Estimates, from a fitted model

Columns: ML-estimated C_12 [gigapascals]; ML-estimated Debye temperature [K]; ML-estimated ΔH_f [eV/at.]; ML-estimated bulk modulus [gigapascals]; ML-estimated coefficient of thermal conductivity [W/(m K)]
Cu0.9Fe0.1 | 100, 330, 0.06, 139, 75
W0.1Mo0.9O2 | 210, 560, -2.06, 236, 12
Hf0.75Zr0.25C0.94 | 110, 590, -1.10, 234, 34
AgMn (space group Pm-3m) | 72, 260, 0.02, 82, 44
Ti0.958Nb0.112Ga0.0744Al0.8556 | 80, 510, -0.41, 117, 17
SeF6 | 3.4, 150, -1.62, 6.9, 1.5
K0.97Rb0.03 | 3.1, 87, -0.01, 3.29, 77
V0.54W0.46 | 180, 340, -0.06, 238, 70
CrGe2 (space group P6_422) | 38, 480, -0.03, 118, 4.0
Ti0.9Ta0.1C | 130, 850, -0.97, 251, 35
Nb9.72Mn3.28 | 130, 350, -0.05, 196, 27
Na2MgF4 | 32, 500, -3.41, 58, 4.9
CeNi6 | 120, 370, -0.27, 155, 29
Ho2HfTePt2O12 | 120, 380, -2.27, 170, 3.1
Ce2HfO5 | 90, 370, -3.85, 134, 3.1
KRb2BrF6 | 13, 200, -2.15, 20.7, 0.63